Machine-learning estimates, not calculations

With ML-HSE06, we obtain for Mg on Ga's site next to interstitial C in zinc-blende GaAs (F-43m) (remark: shallow levels aren't counted) a trap level Et − Ev (+1/0) of 0.38 eV.
With estimated r2SCAN, we obtain for Cr migration by the interstitial mechanism in ZrO2 (P21/c) (monoclinic, charge +6) a migration barrier of 2.15 eV.
With ML-estimated HSE06, we obtain for N hopping between interstitial positions in wurtzite BeO (charge state +1) a migration barrier of 2.5 eV.
Calculations on the H_i–W_Al center in α-Al2O3 with ML-predicted HSE06 (remark: shallow levels aren't counted) yield a trap level Et − Ev (+2/+1) of 4.05 eV.